amorphous Ta65Bi35 oxide by ML-r2SCAN+rVV10 (remark: a learned potential made the glass) => per-atom formation energy -2.58 eV atom⁻¹
Ni33P11W56 metallic glass by ML-r2SCAN meta-GGA (remark: a learned potential made the glass) => per-atom formation energy 0.12 eV atom⁻¹
amorphous Si88Bi12 oxide by ML-r2SCAN+rVV10 (remark: a learned potential made the glass) => per-atom formation energy -2.83 eV atom⁻¹
amorphous Fe74B15Ta6W5 by ML-r2SCAN meta-GGA (remark: a learned potential made the glass) => per-atom formation energy 0.10 eV atom⁻¹
amorphous Ge23Se74S3 by ML-r2SCAN+rVV10 (remark: a learned potential made the glass) => per-atom formation energy -0.12 eV atom⁻¹
a-As44Ge16Se40 by ML-r2SCAN+rVV10 (remark: a learned potential made the glass) => per-atom formation energy -0.04 eV atom⁻¹
Co64Cr3P33 metallic glass by ML-r2SCAN meta-GGA (remark: a learned potential made the glass) => per-atom formation energy -0.25 eV atom⁻¹
a-Sb15Se37Te48 by ML-r2SCAN+rVV10 (remark: a learned potential made the glass) => per-atom formation energy 0.03 eV atom⁻¹
Fe30Si19Zr51 metallic glass by ML-r2SCAN meta-GGA (remark: a learned potential made the glass) => per-atom formation energy -0.24 eV atom⁻¹
a-As31Se24Te45 by ML-r2SCAN+rVV10 (remark: a learned potential made the glass) => per-atom formation energy 0.07 eV atom⁻¹
amorphous La47Hf44Pb9 oxide by ML-r2SCAN+rVV10 (remark: a learned potential made the glass) => per-atom formation energy -3.57 eV atom⁻¹
a-Zr0.63Ta0.17Al0.14Y0.06O1.985 by ML-r2SCAN+rVV10 (remark: a learned potential made the glass) => per-atom formation energy -3.51 eV atom⁻¹